# Learned estimates of DFT results for possibly hypothetical materials (not first-principles results)

| formula | symmetry | case | theory | remark | result |
|---|---|---|---|---|---|
| WVTe₄(132) surface | Pmn2₁, #31 | - | ML-DFT-r2SCAN | - | work function 4.85 eV |
| PuSr₃N₄ | Fmm2, #42 | - | ML-DFT-r2SCAN | - | estimated bandgap 0.36 eV |
| cubic FeRh (100)/hexagonal GaN (101̄0) stack | - | - | ML-r2SCAN+rVV10 | this method failed a lab check | work of separation (WoS) 2.71 J m⁻² |
| 4H-SiC/a-Nb₀.₈Si₀.₂O₁.₇₅N₀.₄₄ interface | - | - | ML-r2SCAN with hybrid band edges | a learned potential made the glass; this method failed a lab check | conduction-band offset ΔEc (insulator relative to the semiconductor) -0.34 eV |
| SrZn3Al2 | P6/mmm | - | ML-PBEsol + SOC | - | ρ(300 K) 16.8 μΩ-cm |
| Cs2RbTlO3 | C2/m | (20-1) surface, from the bulk band edges | ML-DFT-HSE06 | - | ionisation energy 3.53 eV |
| C12H16Cl3Cu3N4 | P-1 | - | ML-DFT-HSE06 | - | estimated bandgap 3.06 eV |
| Ca₅Si₂N₆ | R3̄, #148 | interstitial Si | ML-r2SCAN with HSE06 band edges | further charges may be stable | donor level (0/+) above Ev 2.13 eV |
| MgKAs | P4/nmm, #129 | temperature: 300 | ML-r2SCAN+rVV10 | - | average lattice thermal conductivity κL at 300 K without isotope scattering (Boltzmann transport equation, r2SCAN) 4.9 W m-1 K-1 |
| CoKTe₂S₇ | C2, #5 | 300 K | ML-DFT-r2SCAN | - | isotope-pure lattice thermal conductivity (LTC) 0.62 W m-1 K-1 |
| fcc Cu (111)/cubic ZnTe (110) stack | - | - | ML-r2SCAN+rVV10 | this method failed a lab check | work of separation (WoS) 1.20 J m⁻² |
| Co₄ErB(0001) surface | P6/mmm, #191 | - | ML-DFT-r2SCAN | - | E_ads(F) from r2SCAN -1.91 eV |